{"compound": "rhombohedral RhScCu", "space_group": "No. 166", "method": "ML-r2SCAN meta-GGA", "highest plasma frequency [eV]": 4.4}
{"compound": "Hf2RuH2", "space_group": "I4/mmm", "method": "ML-r2SCAN meta-GGA", "highest plasma frequency [eV]": 4.7}
{"compound": "monoclinic BiAlCrO5", "space_group": "No. 15", "method": "ML-r2SCAN+U", "highest plasma frequency [eV]": 1.7}
{"compound": "HoCo2In", "space_group": "Pmma", "method": "ML-r2SCAN meta-GGA", "highest plasma frequency [eV]": 3.3}
{"compound": "orthorhombic Y3Cu3Ga8", "space_group": "No. 71", "method": "ML-r2SCAN meta-GGA", "highest plasma frequency [eV]": 3.5}
{"compound": "orthorhombic YCuGe2", "space_group": "No. 71", "method": "ML-r2SCAN meta-GGA", "highest plasma frequency [eV]": 4.2}
{"compound": "tetragonal Hf2Mn2SnRh", "space_group": "No. 97", "method": "ML-r2SCAN+rVV10", "highest plasma frequency [eV]": 2.4}
{"compound": "triclinic Y3Al2Ni6Pt12Rh2", "space_group": "No. 1", "method": "ML-r2SCAN meta-GGA", "highest plasma frequency [eV]": 3.1}
{"compound": "Pt4SbAl3", "space_group": "Pm", "method": "ML-r2SCAN meta-GGA", "highest plasma frequency [eV]": 5.4}
{"compound": "tetragonal AuCrO4", "space_group": "No. 109", "method": "ML-r2SCAN+U", "highest plasma frequency [eV]": 1.2}
{"compound": "orthorhombic Mn20Fe15Ni2Pt3", "space_group": "No. 51", "method": "ML-r2SCAN meta-GGA", "highest plasma frequency [eV]": 3.5}
{"compound": "orthorhombic Ca6CoBi2", "space_group": "No. 38", "method": "ML-r2SCAN+rVV10", "highest plasma frequency [eV]": 1.5}
{"compound": "orthorhombic Ca3Rh3In", "space_group": "No. 63", "method": "ML-r2SCAN meta-GGA", "highest plasma frequency [eV]": 3.4}
{"compound": "tetragonal Zr2TiRu5Sb2", "space_group": "No. 127", "method": "ML-r2SCAN meta-GGA", "highest plasma frequency [eV]": 3.8}
{"compound": "Chevrel-phase LaMo6S8", "method": "ML-r2SCAN meta-GGA", "highest plasma frequency [eV]": 1.9}
{"compound": "tetragonal MgY4Cu5", "space_group": "No. 123", "method": "ML-r2SCAN meta-GGA", "highest plasma frequency [eV]": 4.9}
{"compound": "orthorhombic Y3ScSn3GePt6", "space_group": "No. 25", "method": "ML-r2SCAN meta-GGA", "highest plasma frequency [eV]": 4.4}
{"compound": "tetragonal Mg4Nb4Co2Ni5Ge", "space_group": "No. 123", "method": "ML-r2SCAN meta-GGA", "highest plasma frequency [eV]": 3.1}
{"compound": "tetragonal YSc4Ag5", "space_group": "No. 123", "method": "ML-r2SCAN meta-GGA", "highest plasma frequency [eV]": 5.0}
{"compound": "monoclinic Y5CSe5", "space_group": "No. 12", "method": "ML-r2SCAN+rVV10", "highest plasma frequency [eV]": 3.2}
{"compound": "triclinic Hf3NiN3Ge2", "space_group": "No. 1", "method": "ML-r2SCAN meta-GGA", "highest plasma frequency [eV]": 3.8}
{"compound": "tetragonal Y5Rh4Pt", "space_group": "No. 123", "method": "ML-r2SCAN meta-GGA", "highest plasma frequency [eV]": 4.8}
{"compound": "tetragonal Al12CoCuPd10", "space_group": "No. 123", "method": "ML-r2SCAN meta-GGA", "highest plasma frequency [eV]": 6.4}
{"compound": "LaZnSb4", "space_group": "Cmcm", "method": "ML-r2SCAN meta-GGA", "highest plasma frequency [eV]": 5.6}